Crystal & Space group & Case & Theory & κ$_{lat}$ without phonon-isotope scattering [W m⁻¹ K⁻¹] \\
\hline
sodium thiosulfate (Na$_{2}$S$_{2}$O$_{3}$) & P2$_{1}$/c & for T = 300 K & ML-DFT (r2SCAN) & 1.09 \\